Machine-learning estimates, not calculations

m-HfO2, vacancy of O next to interstitial Li by ML-predicted HSE06 → binding energy of the complex formed via v_O(0) + Li_i(+1) → v_O–Li_i(+1) 0.69 eV